Machine-learning estimates, not calculations

rutile SnO2, C_i-Co_i pair by ML-estimated HSE06 (remark: shallow levels aren't counted) → location of ε(+3/+2) above the valence band edge 1.83 eV